Formula, Symmetry, System, Functional, VBM depth below vacuum [eV]
Pd(CO3)2, P21/c, "(010) surface, from the bulk band edges", ML-HSE, 9.63
Hf6Zr4As10O45, No. 13, "(1 1 -1) surface, from the bulk band edges", ML-HSE, 8.61
C12H6O4S2, P21/c, "(001) surface, from the bulk band edges", ML-HSE, 5.94
Cs2Li2NpS4, No. 12, "(0 0 1) surface, from the bulk band edges", ML-HSE, 2.90
HgZnTi2O6, No. 146, "(11-20) surface, from the bulk band edges", ML-r²SCAN, 6.91
Rb5Y2Sc3Po10, No. 166, "(10-14) surface, from the bulk band edges", ML-r²SCAN, 4.03
Ca2CoO3, No. 164, "(10-10) surface, from the bulk band edges", ML-r²SCAN+U, 4.83
CuZrO3, Pc, "(010) surface, from the bulk band edges", ML-r²SCAN, 5.95
LaIn3O6, Cmcm, "(130) surface, from the bulk band edges", ML-HSE, 6.38
Ba2RaZn3Si3O12, P21/m, "(001) surface, from the bulk band edges", ML-r²SCAN, 5.59
Cr5In4Ag6As5O30, No. 12, "(1 1 0) surface, from the bulk band edges", ML-HSE, 6.20
YTiBO5, No. 15, "(0 0 1) surface, from the bulk band edges", ML-r²SCAN, 6.73
Bi7AlP8, No. 216, "(1 0 0) surface, from the bulk band edges", ML-r²SCAN, 4.52
AgSbSeO2F6, P21/c, "(10-1) surface, from the bulk band edges", ML-r²SCAN, 7.54
Mg3AlO4F, I4/mcm, "(105) surface, from the bulk band edges", ML-HSE, 6.84
Tl2Hf2O5, No. 82, "(1 0 0) surface, from the bulk band edges", ML-r²SCAN, 5.54
Cd2Pd3O8, No. 12, "(0 2 1) surface, from the bulk band edges", ML-HSE, 7.40
HgZnO2, No. 14, "(1 0 2) surface, from the bulk band edges", ML-HSE, 6.75
B2AsP, No. 115, "(0 0 1) surface, from the bulk band edges", ML-HSE, 5.58
P2CO3, No. 12, "(2 0 1) surface, from the bulk band edges", ML-HSE, 8.12
CdAsP, No. 24, "(1 0 0) surface, from the bulk band edges", ML-r²SCAN+rVV10, 4.98
KH2AsO4·H2O, P21/m, "(100) surface, from the bulk band edges", ML-HSE, 7.63
MoGeTe3, No. 148, "(0001) surface, from the bulk band edges", ML-HSE, 5.10
GeO2, No. 72, "(0 1 1) surface, from the bulk band edges", ML-r²SCAN, 9.53
SbCoSeO6, No. 163, "(10-12) surface, from the bulk band edges", ML-HSE, 8.32
Bi2PoO4Se, No. 123, "(1 1 0) surface, from the bulk band edges", ML-r²SCAN, 5.01
AgNi(TeF4)2, No. 2, "(1 2 1) surface, from the bulk band edges", ML-HSE, 6.91
K3ZnAgSn3, No. 8, "(3 0 -1) surface, from the bulk band edges", ML-r²SCAN, 2.99
KBaBe2(BO3)2F, No. 163, "(10-10) surface, from the bulk band edges", ML-HSE, 6.70
C2H5O2N, No. 144, "(10-11) surface, from the bulk band edges", ML-r²SCAN, 6.73
Fe2MoO6, No. 136, "(1 0 0) surface, from the bulk band edges", ML-HSE, 8.58
CdMnS2, No. 156, "(11-20) surface, from the bulk band edges", ML-HSE, 6.55